formula, symmetry, case, functional, result
Ti2RuPdCu2Ga2, P-4m2, -, ML-r2SCAN, mean sound speed 2.52 km/s
Al5 Fe2 Lu1, No. 71, -, ML-r2SCAN, permittivity at 633 nm (ε1) 1.0
Co1 S1 Si2 Y1, No. 119, -, ML-r2SCAN, elastic constant (C33) 232 GPa
FeVMoO6, P42nm, -, ML-HSE06, reflectance below the gap 0.215
P1 Se2 Y3, No. 12, -, ML-r2SCAN, Young's modulus 127 GPa
Al1 Bi3 Hf3 Pb1 Te2, No. 162, -, ML-r2SCAN+rVV10, net moment 0.000 μB/atom
Au2 Ba5 Bi2 Mg1 O14, No. 14, -, ML-r2SCAN, hole polaron binding 194 meV
Fm-3m PtSn2(111) on top of P42/mnm ZnH2(100), -, -, ML-r2SCAN+rVV10, shortest distance across 2.02 Å
La5 Ru4 Zn1, No. 123, -, ML-r2SCAN, reflectance (dip in reflectance) 49.5 %
Cs6 F9 H4 Hg1, No. 12, -, ML-r2SCAN+rVV10 shifted to the HSE06 gap, birefringence at 589 nm 0.043
Ca2VO4Cl, Pbcm, -, ML-r2SCAN, gap slope with pressure -3 meV/GPa
Al2 O12 Si4, No. 2, interstitial Na atom, "ML-r2SCAN+rVV10, against HSE06's band edges", "defect's deepest level, from the nearer band edge 1.31 eV"